CaMn₂Sb₄O₁₁ in P6₃/mmc was studied in ML-r2SCAN+U, where its shear elastic modulus equals 30.9 GPa.
amorphous 43.9Lu₂O₃·56.1ZrO₂ was studied in ML-r2SCAN+rVV10 (remark: a learned potential made the glass), where its E equals 128 GPa.
A Ga atom occupying a La lattice site in lanthanum scandium oxide LaScO₃ in Pnma was studied in ML-HSE06 (remark: further charges may be stable), where its (0/+) charge transition level above the VBM equals 0.68 eV.
Se4Bi9 in R-3 was studied in ML-r2SCAN+rVV10, quasi-harmonic to first order, where its average linear CTE at room temperature (r2SCAN) equals 14.9 10⁻⁶/K.
a triclinic BiTaO₄(001) slab was studied in an ML model of the study of adsorption in HSE06 (starting from r2SCAN's structures), where its O adsorption energy (HSE06) equals 3.28 eV.
Within ML-HSE06, a Ba₃AlHO₄(112) slab in I4/mcm (from the bulk band edges) is found to have an E_vac − E_VBM of 3.28 eV.
Within ML-r2SCAN+rVV10, the lithium silver telluride LiAg₃Te₂ in P2/m is found to have an estimated bandgap energy of 0.32 eV.
Within ML-r2SCAN+rVV10 with HSE06 band edges, hexagonal MoS₂(0001) with a Ti₂AlC(0001) overlayer (remark: this method failed a lab check) is found to have an n-SBH of 0.65 eV.